These calculated values have been blurred a little, so none is exact.

For Ti on Al's site next to Y on Al's site in wurtzite AlN (P63mc), approximate HSE06 gives the E(0/−) - E_VBM as about 4.6 eV.
Question: For a complex of a sulfur substitutional on oxygen and a carbon substitutional on oxygen in alpha-quartz silicon dioxide, what is the binding energy of the complex (positive means attraction) for neutral defects in approximate HSE06? Answer: 0.30 eV.
In the case of silicon-vacancy-assisted migration of silicon-site gallium in Si (elemental silicon) (charge state 0, unpaired electrons: 1), the migration energy (E_m) for three-dimensional transport from approximate r2SCAN is about 1.7 eV.
Modelling a-Ti0.33(Si,Ge)0.67/Si0.5Ge0.5 interface model 1 with B_Ge in plane 2 (site 3, first shell of 1 Ge and 3 Si) with approximate r2SCAN (VASP, relaxed), one finds that the change in electron Schottky barrier height is about 0.55 eV.
In the approximate r2SCAN+rVV10 with HSE06 band edges description of a film of hexagonal Si3N4(11-20) on ZnTe(110), the conduction band offset of Si3N4 with respect to ZnTe is about 1.67 eV.
The energy of segregation to the interface from within Al0.25Ga0.75N obtained with approximate HSE06 for Sn in place of Al or Ga at the interface of Al0.25Ga0.75N on GaN(0001) (2.85×10¹⁴ per cm²) is -0.05 eV.
